Rough figures, taken from calculations and perturbed at random

Q: What does approximate DFT-HSE06 give for a complex of F at an interstitial site and a Mn atom occupying a Ga lattice site in wurtzite GaN (remark: Mn_Ga–F_i can rearrange into a lower defect)?
A: The donor level (+1/0) above Ev is 0.16 eV.

Task: estimate the approximate DFT-HSE06 result for a complex of a Si atom occupying an In lattice site and a S atom occupying a P lattice site in zinc-blende InP (space group F-43m) (remark: at or just beyond a band edge in HSE06).
Answer: donor level (+1/0) above Ev 1.6 eV

Q: What does approximate DFT-HSE06 give for a complex of H at an interstitial site and a Ta atom occupying a Zr lattice site in monoclinic ZrO2?
A: The transition level (+2/0) above Ev is 3.76 eV.

Q: What does approximate DFT-HSE06 give for a complex of a Zr atom occupying an Al lattice site and a Si atom occupying an Al lattice site in wurtzite AlN (remark: the host may rearrange around Si_Al–Zr_Al(-1))?
A: The acceptor level (0/-1) above Ev is 4.67 eV.

Task: estimate the approximate DFT-HSE06 result for a complex of substitutional S and substitutional In in α-Ge (remark: a level of In_Ge–S_Ge(-1) may be missing).
Answer: acceptor level (0/-1) above Ev 0.65 eV

Q: What does approximate DFT-HSE06 give for a complex of a Ga monovacancy and a Ca atom occupying a Ga lattice site in monoclinic Ga2O3 (remark: Ca_Ga–v_Ga(+3) can rearrange into a lower defect; the host may rearrange around Ca_Ga–v_Ga(+3); Ca_Ga–v_Ga(0) can rearrange into a lower defect; Ca_Ga–v_Ga can rearrange into a lower defect)?
A: The transition level (+3/0) above Ev is 0.28 eV.

Task: estimate the approximate DFT-HSE06 result for a complex of a N atom occupying an O lattice site and a F atom occupying an O lattice site in HfZrO4 (space group Pc) (ordered alloy structure).
Answer: double acceptor level (-1/-2) above Ev 5.37 eV

Q: What does approximate DFT-HSE06 give for a complex of a Ta atom occupying a Hf lattice site and an In atom occupying a Hf lattice site in monoclinic HfO2 (space group P21/c)?
A: The donor level (+1/0) above Ev is 0.18 eV.

Q: What does approximate DFT-HSE06 give for a complex of an Y atom occupying a Ge lattice site and a Si atom occupying a Ge lattice site in α-quartz GeO2 (space group P3121) (remark: Si_Ge–Y_Ge can rearrange into a lower defect; the host may rearrange around Si_Ge–Y_Ge(+1))?
A: The donor level (+1/0) above Ev is 1.45 eV.

Q: What does approximate DFT-HSE06 give for Se on S's site next to a vacancy of Mo in 2H-MoS2 (space group P63/mmc) (remark: Se_S–v_Mo(-3) may not be converged)?
A: The triple acceptor level (-2/-3) above Ev is 1.32 eV.

Q: What does approximate DFT-HSE06 give for O on S's site next to a vacancy of W in 2H-WS2 (space group P63/mmc) (remark: O_S–v_W(-3) may not be converged)?
A: The triple acceptor level (-2/-3) above Ev is 1.83 eV.

Task: estimate the approximate DFT-HSE06 result for Al on B's site next to B on N's site in h-BN (space group P63/mmc).
Answer: double acceptor level (-1/-2) above Ev 4.7 eV

Task: estimate the approximate DFT-HSE06 result for a complex of substitutional Mg and substitutional Mg in diamond (C) (remark: Mg_C–Mg_C(+2) is lower with its parts further apart; Mg_C–Mg_C(+2) may not be converged; a lower state of Mg_C–Mg_C(+2) may be missing).
Answer: transition level (+2/-2) above Ev 1.49 eV

Q: What does approximate DFT-HSE06 give for a complex of H at an interstitial site and a Te atom occupying a P lattice site in 3C-GaP (remark: Te_P–H_i(+2) is lower with its parts further apart)?
A: The transition level (+2/0) above Ev is 0.52 eV.

Q: What does approximate DFT-HSE06 give for a vacancy of La next to interstitial H in hexagonal La2O3 (space group P-3m1) (remark: the host may rearrange around v_La–H_i(+1); the host may rearrange around v_La–H_i(0))?
A: The donor level (+1/0) above Ev is 1.2 eV.

Task: estimate the approximate DFT-HSE06 result for a vacancy of Si next to a vacancy of Si in diamond cubic Si (space group Fd-3m).
Answer: double acceptor level (-1/-2) above Ev 0.97 eV